Estimates from a network trained on simulations for known or invented materials (not first-principles results)

ML-r2SCAN meta-GGA run on Sc3IrAg2 (P4/mmm) finished: ε_2^inter(1.25 eV) = 13.4
ML-r2SCAN meta-GGA run on Rh2SiP (Pmc21, orthorhombic) finished: ε_2^inter(1.25 eV) = 10.3
ML-r2SCAN meta-GGA run on RhPdMo6Ti2 (Cmcm, orthorhombic) finished: ε_2^inter(1.25 eV) = 55.5
ML-r2SCAN meta-GGA run on AgGa7In10Mg3 (Cmmm, orthorhombic) finished: ε_2^inter(1.25 eV) = 60
ML-r2SCAN meta-GGA run on La6Ge3N2 (I4/mmm) finished: ε_2^inter(1.25 eV) = 13.6
ML-r2SCAN meta-GGA run on Sn6Cu9CaBa2 (Amm2, orthorhombic) finished: ε_2^inter(1.25 eV) = 23.7
ML-r2SCAN meta-GGA run on Sc6NiAl2 (P-3m1) finished: ε_2^inter(1.25 eV) = 26.2
ML-r2SCAN meta-GGA run on VNbYB6 (Imm2, orthorhombic) finished: ε_2^inter(1.25 eV) = 27.0
ML-r2SCAN meta-GGA run on Ni3AsS (C222, orthorhombic) finished: ε_2^inter(1.25 eV) = 28.4
ML-r2SCAN meta-GGA run on Fe10Al12Si3Ge4 (P4mm, tetragonal) finished: ε_2^inter(1.25 eV) = 19.9
ML-r2SCAN meta-GGA run on Al4LaBa3 (P4/mmm, tetragonal) finished: ε_2^inter(1.25 eV) = 26.4
ML-r2SCAN meta-GGA run on Sn3Ir2 (P-4c2, tetragonal) finished: ε_2^inter(1.25 eV) = 15.7
ML-r2SCAN meta-GGA run on In3Mg9Ca (P-3, trigonal) finished: ε_2^inter(1.25 eV) = 51.5
ML-r2SCAN meta-GGA run on Pd5Ni5Co2Fe4 (P63mc, hexagonal) finished: ε_2^inter(1.25 eV) = 33.0
ML-r2SCAN meta-GGA run on AlGa2ScLa (Imm2, orthorhombic) finished: ε_2^inter(1.25 eV) = 26.9
ML-r2SCAN meta-GGA run on ScBa2Sb2S5 (Cmcm, orthorhombic) finished: ε_2^inter(1.25 eV) = 2.75